Machine-learning estimates (not first-principles results).

With ML-r2SCAN+rVV10, we obtain for amorphous Te55Ge27Lu18 oxide (remark: a learned potential made the glass) a density (d) of 5.7 g/cm³.
Calculations on Y8BSe4S3 (No. 166) with ML-r2SCAN yield a bulk modulus of 84 GPa.
Calculations on a barium vacancy in BaAgScTe3 (No. 11) with ML-r2SCAN+rVV10 with HSE06 band edges (remark: further charges may be stable) yield a (0/1-) thermodynamic transition level above the valence band edge of 0.0 eV.
With ML-r2SCAN+rVV10, we obtain for non-crystalline Ca0.42Lu0.31Hf0.27O1.43 (remark: a learned potential made the glass) a formation energy of -3.5 eV atom⁻¹.